Machine-learning estimates for known or invented materials.

At the ML-r2SCAN level, Np$_{2}$MgSnS$_{4}$ (I$\bar{4}$) (at 300 K) shows a lattice thermal conductivity without isotope scattering of 1.22 W/m·K.
At the ML-RPBE level, the (011) facet of SrSi$_{2}$ (Pnma) shows a C adsorption energy (RPBE) of 3.39 eV.
At the ML-r2SCAN+rVV10 level, SrGe$_{2}$I$_{6}$ (R$\bar{3}$) shows an E$_{form}$ of -0.80 eV per atom.
At the ML-r2SCAN level, AcLaSm$_{2}$Zn$_{4}$O$_{10}$ (P2$_{1}$/c) (remark: 4f levels left out) shows an estimated VBM–CBM gap of 2.77 eV.
According to ML-HSE06, Al on C's site in SrB2C2 (I4/mcm) (remark: further charges may be stable) has an E(0/-) - E$_{VBM}$ of 0.95 eV.
According to ML-r2SCAN, $\mathrm{V_{Y}}^{0}$ in BaYMg$_{4}$ (F$\bar{4}$3m) (Y-rich) has an E$_{form}$ of 1.53 eV.
At the ML-r2SCAN+rVV10 level, CsCuNpTe$_{3}$ (Cmcm) shows an isotopically pure average lattice thermal conductivity at 300 K (r2SCAN, BTE) of 1.52 W/m·K.
According to ML-r2SCAN+U, Tb$_{3}$CuO$_{6}$ (P$\bar{1}$) (remark: 4f levels left out) has an estimated VBM–CBM gap of 0.95 eV.
At the ML-PBEsol level, the (10-17) surface of La3Ni7B2 (R-3m) shows a work function φ of 3.05 eV.
According to ML-r2SCAN+rVV10, K$_{5}$Mn$_{2}$Cd$_{4}$W$_{4}$S$_{8}$Cl$_{15}$ (R3) has an estimated VBM–CBM gap of 1.84 eV.
At the ML-HSE06 level, Sr$_{2}$GeS$_{4}$ (P2$_{1}$/m) shows a high-frequency dielectric constant ε$_{∞}$ of 4.53.
At the ML-r2SCAN level, InFe6Ga6 (P4mm) shows an α$_{V}$/3 at 300 K of 14.9 10⁻⁶/K.
At the ML-r2SCAN+rVV10 level, monolayer arsenene on Au(111) shows a W$_{ad}$ (unrelaxed) of 0.85 J m⁻².
According to ML-r2SCAN+rVV10, C28H16N4O2S2 (P-1) has an electron effective mass of 5.2 m_e.
According to ML-r2SCAN, the (110) facet of BaSrAg$_{4}$As$_{5}$ (P4$_{2}$/mnm) has a specific surface energy of 0.61 J m⁻².
At the ML model of a dielectric-dependent hybrid+SOC level, the junction between β-In$_{0.5}$Al$_{1.5}$O$_{3}$ and β-AlGa$_{0.75}$In$_{0.25}$O$_{3}$, strained to β-Ga$_{2}$O$_{3}$ ($\bar{2}$01) (remark: this method failed a lab check) shows a conduction band offset (second layer relative to the first layer) of -0.38 eV.
According to ML-r2SCAN, MoPd (Pmma) has a resistivity ρ at 300 K of 17.9 μΩ cm.
According to an ML model of a dielectric-dependent hybrid+SOC, the junction between β-AlGa$_{0.5}$In$_{0.5}$O$_{3}$ and β-Al$_{0.75}$In$_{0.5}$Ga$_{0.75}$O$_{3}$, strained to β-Ga$_{2}$O$_{3}$ (010) (remark: this method failed a lab check) has a conduction band offset (second layer relative to the first layer) of -0.08 eV.
At the ML-r2SCAN+rVV10 with HSE06 band edges level, MgS(100) (Fm$\bar{3}$m)/BaMg$_{2}$Sb$_{2}$(10$\bar{1}$1) (P$\bar{3}$m1) shows a valence band offset (film relative to the substrate) of -2.07 eV.
According to ML-r2SCAN+rVV10, RbKTcCl$_{6}$ (P$\bar{3}$1c) has an E$_{form}$ of -1.64 eV per atom.
According to an ML model of the study of adsorption in HSE06+D4 (starting from r2SCAN+rVV10's structures), the (001) facet of defect chalcopyrite ZnIn$_{2}$Se$_{4}$ has an E$_{ads}$(S) from HSE06+D4 of 0.27 eV.
According to ML-r2SCAN, $\mathrm{V_{Zn}}^{0}$ in ZnTe (Zn-rich) has an E$_{form}$ of 2.50 eV.
According to ML-r2SCAN, NaGaGe2O6 (C2/c) has a static ε$_{r}$ of 9.4.
According to ML-r2SCAN+rVV10, the (101) facet of CdBiAlO$_{4}$ (I4mm) has a specific surface energy of 1.12 J m⁻².